Machine-learning estimates

ML-r2SCAN+rVV10 with HSE06 band edges predicts that I4/m Ti5Se4(100)/I-42d AgGaTe2(101) (remark: this method failed a lab check) has an electron injection barrier of 0.4 eV.
ML-r2SCAN gives Na3AlB4O9 (P21/m) a CBM effective mass of 0.6 m₀.
ML-r2SCAN+rVV10 with HSE06 band edges predicts that a film of Fm-3m ZrO2(111) on P42/nmc ZrO2(001), coincidence cell 3 has a valence band offset ΔEv (positive if lower in the substrate) of 0.7 eV.
ML-r2SCAN+rVV10 predicts that Fm-3m Rh(100) on top of F-43m CdTe(110) (remark: this method failed a lab check) has a work of separation of 2.2 J/m².
ML-r2SCAN+rVV10 with HSE06 band edges gives the Re(0001)–NaCl(001) interface an electron injection barrier of 2.9 eV.
ML-r2SCAN predicts that La3SiCN3 (P23) has an elastic shear modulus of 51 GPa.
ML-HSE06 predicts that F replacing O in ZnAlON (Pmc21) (remark: further charges may be stable) has a charge-state transition level (+/0) referenced to the VBM of 3.4 eV.
ML-r2SCAN gives K2NaSi3TcO10 (I-4) a CBM effective mass of 11 m₀.